Estimates, from a fitted model

# ML-estimated Debye characteristic temperature [K]; ML-estimated coefficient of linear thermal expansion [10⁻⁶/K]
BaCo$_{2}$Nb$_{2}$ intermetallic 232, 8.7
Tm$_{3}$Ge$_{4}$Pt$_{4}$ 260, 11.5
I4/mmm LuSi2Ni5 396, 11.6
As$_{1.67}$Cu$_{2}$Sb$_{0.33}$Sr 228, 18.7
GeP$_{2}$V$_{5}$ 530, 10.3
Ge16Ni57Pd27 335, 13.1
cubic Y$_{0.22}$Eu$_{0.78}$Ge$_{3}$S$_{4}$ (Pm$\bar{3}$n) 269, 13.9
thallium chromium oxide TlCrO$_{2}$ 320, 9.7
HoRe$_{2}$SiN 326, 7.0
ReSi3Ge2 494, 8.9
Ag11In4Sm 208, 20.1
Ba$_{0.42}$Ni$_{4}$Sb$_{10.14}$Sn$_{1.86}$ 254, 13.2
SmSi2Ru3 425, 8.3
Pd$_{3}$CCd 252, 12.1
Cs0.92Rb0.08NiCl3 182, 29.8
Cs2H5O6V 218, 26.2
TiSnSe2 223, 13.7
tetragonal Al$_{2}$Sn$_{2}$IrPt intermetallic (I$\bar{4}$2d) 290, 9.4
Ca2MnZn2Sb0.72As1.28O2 263, 15.9
CaMgGe2O6 519, 9.0
Mg$_{7}$Sc$_{3}$ intermetallic 396, 17.8
Sr$_{2}$Y$_{3}$(MoO)$_{2}$ 262, 12.1
Ta0.4V0.6 283, 7.3
EuAg$_{2}$SnTe$_{2}$S$_{2}$ 157, 13.3
ScBiPd intermetallic 252, 11.9
trigonal iridium platinum telluride Ir$_{0.96}$Pt$_{0.04}$Te$_{2}$ (P$\bar{3}$m1) 188, 11.5
tetragonal YCu$_{2}$P$_{2}$Se$_{2}$O$_{4}$ (I4/mmm) 290, 14.5
La$_{0.3}$Y$_{0.7}$ intermetallic 194, 9.2
Eu5In4Bi5 145, 18.4
MnBr 178, 25.6
cubic copper zinc iron selenide Cu$_{0.05}$Zn$_{0.95}$Fe$_{2}$Se$_{4}$ (Fd$\bar{3}$m) 243, 11.9
C15 EuIr$_{2}$ 215, 10.2